Predictions of a model fitted to DFT for possibly hypothetical materials (not simulated directly)

Task: estimate the ML-r2SCAN result for a ZrGe contact on GaSb(001).
Answer: interface energy 0.8 J/m²

Q: What does ML-r2SCAN give for a CoGa contact on AlGaN2(0001)?
A: The interface energy is 1.4 J/m².

Task: estimate the ML-r2SCAN result for a NiAs2 contact on Ge(111).
Answer: interface energy 0.8 J/m²

Task: estimate the ML-r2SCAN result for a HfNi2Ga contact on GaSb(110).
Answer: interface energy 0.7 J/m²

Q: What does ML-r2SCAN give for ScPd3 on Ge(111)?
A: The interface energy is 0.3 J/m².

Task: estimate the ML-r2SCAN result for an AuSn contact on InAs(110).
Answer: interface energy 0.6 J/m²

Q: What does ML-r2SCAN give for Au on InP(001)?
A: The interface energy is 0.4 J/m².

Task: estimate the ML-r2SCAN result for Li on AlGaN2(10-10).
Answer: interface energy -0.1 J/m²

Q: What does ML-r2SCAN give for a HfZn2 contact on Si(111), with segregated In?
A: The interface energy is 0.6 J/m².

Q: What does ML-r2SCAN give for a Ta5B6 contact on Si(110)?
A: The interface energy is 1.4 J/m².

Q: What does ML-r2SCAN give for a Zr5Si3 contact on AlAs(001)?
A: The interface energy is 0.5 J/m².

Task: estimate the ML-r2SCAN result for a HfRh contact on Cd2SeTe(110).
Answer: interface energy 0.3 J/m²

Q: What does ML-r2SCAN give for K on Ge(110)?
A: The interface energy is 0.2 J/m².

Q: What does ML-r2SCAN give for ScIr2 on GaAs(001)?
A: The interface energy is 0.4 J/m².

Task: estimate the ML-r2SCAN result for a Mg2Cu contact on 6H-SiC(0001).
Answer: interface energy 1.5 J/m²

Q: What does ML-r2SCAN give for an YGa6 contact on β-Ga2O3(100)?
A: The interface energy is -0.5 J/m².

Task: estimate the ML-r2SCAN result for YGe on ZnSe(001).
Answer: interface energy -1.1 J/m²

Task: estimate the ML-r2SCAN result for MgEr on ZnO(0001).
Answer: interface energy -7.1 J/m²

Q: What does ML-r2SCAN give for LuB2 on ZnS(001)?
A: The interface energy is 0.0 J/m².

Task: estimate the ML-r2SCAN result for a ScSb contact on c-BN(110).
Answer: interface energy 2.7 J/m²

Q: What does ML-r2SCAN give for a Ta5Si3 contact on AlN(0001)?
A: The interface energy is 2.8 J/m².

Q: What does ML-r2SCAN give for RhGe on CdS(000-1)?
A: The interface energy is 1.1 J/m².

Task: estimate the ML-r2SCAN result for a CoGa3 contact on SiGe(110).
Answer: interface energy 0.9 J/m²

Q: What does ML-r2SCAN give for VRh on ZnSe(001)?
A: The interface energy is 0.9 J/m².

Task: estimate the ML-r2SCAN result for an YZn contact on Si(001), with segregated Te.
Answer: interface energy -0.4 J/m²

Q: What does ML-r2SCAN give for a TaIr3 contact on AlN(0001)?
A: The interface energy is 2.7 J/m².

Q: What does ML-r2SCAN give for a LaGe contact on GaN(000-1)?
A: The interface energy is 0.9 J/m².

Q: What does ML-r2SCAN give for an YZn3 contact on GaSb(110)?
A: The interface energy is 0.2 J/m².

Q: What does ML-r2SCAN give for ZrRuSi on ZnO(10-10)?
A: The interface energy is -0.9 J/m².

Task: estimate the ML-r2SCAN result for a Re contact on Si(111), with segregated Se.
Answer: interface energy 0.8 J/m²

Q: What does ML-r2SCAN give for TiAl on CdTe(001)?
A: The interface energy is 0.6 J/m².

Task: estimate the ML-r2SCAN result for RuZn3 on Si(110), with segregated Cl.
Answer: interface energy 0.4 J/m²